ML-r2SCAN+rVV10 predicts that the (10-10) surface of PtPdBi2 (P-3m1) has a surface energy of 0.87 J/m².
ML-DFT (r2SCAN) gives a (102)-oriented surface of Sr2IrInC (P4/mmm) a surface energy of 0.84 J/m².